Q: What does ML-r2SCAN give for triclinic Ti₆Ni₅Cu(010) (No. 2)?
A: The E_vac − EF is 4.1 eV.

Task: estimate the ML-r2SCAN result for monoclinic Ti₃Nb₆SiN₃(201̄) (No. 12).
Answer: E_vac − EF 4.0 eV

Task: estimate the ML-r2SCAN result for orthorhombic V₆RuIr(102) (No. 38).
Answer: E_vac − EF 4.1 eV

Task: estimate the ML-r2SCAN result for monoclinic Ti₂CoMg₆(011) (No. 12).
Answer: E_vac − EF 3.6 eV

Task: estimate the ML-RPBE result for the (111) surface of Sc3Te (P4/mmm).
Answer: E_vac − EF 3.3 eV

Q: What does ML-r2SCAN give for cubic Sc₄RuAl₃(310) (No. 229)?
A: The E_vac − EF is 3.5 eV.

Task: estimate the ML-r2SCAN result for cubic Ta₂MnRe(331) (No. 225).
Answer: E_vac − EF 4.4 eV

Q: What does ML-r2SCAN give for rhombohedral ScSiO₂(0001) (No. 166)?
A: The E_vac − EF is 4.5 eV.

Task: estimate the ML-r2SCAN result for orthorhombic PdSnTe₃(010) (No. 62).
Answer: E_vac − EF 4.7 eV

Q: What does ML-r2SCAN give for orthorhombic ordered CaGe₀.₇₅Si₀.₂₅(010) (No. 25)?
A: The E_vac − EF is 2.3 eV.

Task: estimate the ML-r2SCAN result for hexagonal SrBeB(101̄2) (No. 194).
Answer: E_vac − EF 2.6 eV

Task: estimate the ML-r2SCAN+rVV10 result for the (010) surface of Sc4CN (C2/m).
Answer: E_vac − EF 3.1 eV

Task: estimate the ML-r2SCAN result for the (001) surface of LaY2Au6 (Immm).
Answer: E_vac − EF 3.6 eV

Q: What does ML-r2SCAN give for the (111) surface of Cr3Cu (Pm-3n)?
A: The E_vac − EF is 4.0 eV.

Task: estimate the ML-r2SCAN result for the (011) surface of Mn2Fe4Ge2C (Fmmm).
Answer: E_vac − EF 4.4 eV

Q: What does ML-r2SCAN give for the (041) surface of Sc3OTe2 (Cmmm)?
A: The E_vac − EF is 3.3 eV.